Learned estimates of DFT results for materials that may not exist:

When ZrCrAs (space group P-62m) is calculated with ML-DFT-r2SCAN, the modulus of elasticity in shear is 81 GPa.

When Ba2MgAlSi2 (space group Ibam) is calculated with ML-DFT-r2SCAN, the modulus of elasticity in shear is 23 GPa.

When BaIn7Ag14Pt15 (space group P-3m1) is calculated with ML-DFT-r2SCAN, the modulus of elasticity in shear is 40 GPa.

We ran ML-DFT-r2SCAN on Hf3ZrAs4 (space group R-3m) and found that its modulus of elasticity in shear is 70 GPa.